Estimates, from a fitted model

# ML-estimated volume per atom [Å³]; ML-estimated room-temperature thermal conductivity [W/(m K)]
MnC4Cl2O8: 14.89, 2.12
Tb$_{2}$CeBrO$_{4}$: 16.94, 2.51
BaP$_{2}$H$_{12}$CBr$_{2}$O$_{11}$: 11.75, 1.02
V$_{4}$CuS$_{8}$: 17.00, 2.06
Zn$_{2}$K (P6$_{3}$/mmc): 25.9, 22.6
Sr2CoCl6: 24.8, 1.16
LiCeSeO$_{5}$: 13.42, 2.32
ZrZnF6: 14.83, 2.67